We used a machine-learned model to estimate what the named method would give for every value below; these are not calculations or measurements. Some random noise has been added.

Within ML-r2SCAN, the best-site segregation energy (interface minus semiconductor interior) for an interface between Nb and Si(001) containing the Zr interstitial (remark: an idealized interface) comes to -1.74 eV.
Estimated dopant segregation energy (positive if the dopant prefers the semiconductor interior to every interface site) for substitutional B on the Si site where Hf5Ge3 (Mn5Si3 type) meets Si(001) (remark: an idealized interface) (ML-r2SCAN): -1.1 eV.
The short answer is that the ML-HSE06 defect-pair binding energy (all species neutral, positive for attraction) for Pt occupying one Cu site and Br occupying one O site in adjacent positions in the cuprite Cu2O lattice is about 0.4 eV.
Evaluating the work of separation (relaxed separated slabs minus the joined interface, per unit area, with the impurity on its preferred side) for the Cu(111)-on-paratellurite-type TeO2(101) interface carrying 2/3 ML of B (remark: not checked against measurements) with ML-r2SCAN gives 1.68 J/m².
The relaxed adhesion energy (work per area to split the interface, minimized over which surface keeps the impurity) for Mo(110)/ZrN(110) (rock salt structure) with a sheet density of 7.9e14 Cl atoms per cm² between film and substrate (remark: not checked against measurements), according to ML-r2SCAN, is 0.38 J/m2.
For the attachment energy (one extra neutral interstitial joining a neutral cluster, positive if bound) of Si containing an extra O atom between lattice sites attached to a vacant site bordered by two B in substitutional positions, ML-HSE06 yields 2.91 eV.
With the ML-HSE06 functional, the total binding energy for a vacancy decorated with one Be and three Ga on adjacent substitutional sites in Si (Fd-3m) (remark: all defects neutral) works out to about 5.4 eV.
The energy of segregation (dopant at the optimal interface site minus dopant in the semiconductor) obtained with ML-r2SCAN for interstitial Na at the plane of contact between Hf5Si3 and Ge(110) (remark: an idealized interface) is -1.8 eV.
The ML-HSE06 data give the trap binding energy (last interstitial only, all species neutral, positive if trapped) for one Sc atom in an interstitial position bound to a complex of one vacancy and two In on adjoining lattice sites in Si (Fd-3m) as 2.03 eV.
Here the energy of segregation (dopant at the optimal interface site minus dopant in the semiconductor) for an interface between W and Si(110) containing the Ru_i defect (remark: an idealized interface) is given by ML-r2SCAN as -2.2 eV.
Result for the vacancy-dopant cluster CSeV in germanium (remark: all defects neutral), ML-HSE06 level, total binding energy: 2.46 eV.
Next is a complex of a single P atom replacing Ga and a single H atom replacing Sb at nearest-neighbour separation in zinc-blende GaSb (remark: all defects neutral), where ML-HSE06 puts the pairwise binding energy at about 1.83 eV.
